Machine-learning estimates for known or invented materials (not calculations).

| Compound | Theory | Remark | Schottky barrier Φn [eV] |
|---|---|---|---|
| Cu3Au(111)–1L BiOI interface | ML-r2SCAN+rVV10 with HSE06 band edges | this method failed a lab check | -0.45 |
| Cr(110)–1L GaSe interface | ML-r2SCAN+rVV10 with HSE06 band edges | this method failed a lab check | 0.93 |
| Sn(100)–1L BiOBr interface | ML-r2SCAN+rVV10 with HSE06 band edges | this method failed a lab check | -0.33 |
| monolayer α-In2Se3 (octahedral In down) on Td-MoTe2 | ML-r2SCAN+rVV10 with HSE06 band edges | this method failed a lab check | -0.18 |
| Pd(111)–1L ZrS2 interface | ML-r2SCAN+rVV10 with HSE06 band edges | this method failed a lab check | 0.62 |
| RuAl(110)–1L PtSe2 interface | ML-r2SCAN+rVV10 with HSE06 band edges | this method failed a lab check | 1.11 |
| TiN(110)–1L SnSe interface | ML-r2SCAN+rVV10 with HSE06 band edges | this method failed a lab check | 0.80 |
| PdBi2–1L InSe interface | ML-r2SCAN+rVV10 with HSE06 band edges | this method failed a lab check | 0.08 |